crystal; symmetry; theory; result
ordered Cs0.625K0.375I; R-3m; ML-r2SCAN with spin–orbit coupling; spin-splitting coefficient α_CB 0.000 eV Å
MgNi2O3; Cmc2_1; ML-r2SCAN shifted to the HSE06 gap; 589 nm refractive index 2.0
AlH30C19N7O8; C2; ML-r2SCAN with spin–orbit coupling; energy separation of the spin-split valence bands 0.0 meV
Rb2S2; P-62m; ML-HSE06; electronic part of the polarisability (α_el) 11 Å³ per formula unit